# Machine-learning estimates for real and hypothetical materials (not calculations)

Within ML-r²SCAN+rVV10 and r²SCAN, NaTlAgAsO3 (C2) is found to have a largest piezoelectric energy harvesting (PEH) figure of merit of 0.88 GPa. Al$_2$Mo$_4$O$_9$ (#99) was studied in ML-r²SCAN+rVV10 and r²SCAN, where its largest shear piezoelectric strain coefficient equals 2.54 pC/N. Within ML-r²SCAN+rVV10, a neutral Sn vacancy in SnTe2 (P21/c) is found to have a change in net magnetic moment per vacancy of 0.002 Bohr magnetons. MgHfRuNi (#25) was studied in ML-r2SCAN, where its DOS at the Fermi level (SOC included) equals 0.250 per eV per atom. Within ML-r2SCAN, Rh$_4$Pt$_3$Zn (#25) is found to have an optical reflectivity R at 450 nm of 70.7 %. Ba$_3$Sc$_2$N$_4$ (#52) was studied in ML-HSE06, where its refractive index equals 2.44. Within ML-r2SCAN, ZrAl$_{24}$Ga$_8$Pt$_3$ (#2) is found to have an interband contribution to ε$_2$ at 2 eV of 38.0. Within ML-r²SCAN+rVV10, BaNiCa (#160) is found to have an interband contribution to ε$_2$ at 0.75 eV of 37.1. Within ML-r²SCAN+U, Ag$_2$PdCr$_2$O$_6$ (#12) is found to have an estimated dE_g^dir/d ln V of -0.16 eV. Within ML-r²SCAN+rVV10 with HSE06 band edges, trigonal La$_2$O$_2$S(0001)/orthorhombic perovskite GdGaO$_3$(110) (remark: 4f levels left out) is found to have a conduction band offset ΔE$_c$ (positive if lower in GdGaO$_3$) of -0.31 eV. Mn5Pd6Zn (Immm) was studied in ML-r2SCAN, where its Re ε$_r$ at 633 nm wavelength equals 0.6. NiPtTeO$_6$ (#102) was studied in ML-r2SCAN, where its estimated dE_g^dir/d ln V equals -6.10 eV. ScTiTa$_2$C$_4$ (#139) was studied in ML-r2SCAN, where its elastic stiffness constant C$_{66}$ equals 222.5 GPa. Ca$_3$Ir$_3$Ga (#63) was studied in ML-r2SCAN, where its energy of the lowest plasmon mode equals 11.6 eV. Within ML-r2SCAN, Y2Pd2Cu (Immm) is found to have an E-modulus of 74 GPa. Within ML-r²SCAN+rVV10, VTiN2 (R-3m) is found to have a magnitude of the spin polarization at the Fermi level of 0.0 %.